{"formula": "MgPd₄Ga₂Al", "sg": "No. 166", "case": "(01-12)-oriented surface", "xc": "ML-r2SCAN", "r²SCAN adsorption energy of H [eV]": -0.3}
{"formula": "MnPtTeO₆", "sg": "No. 7", "xc": "ML-r2SCAN+U", "modulus of rigidity [GPa]": 80}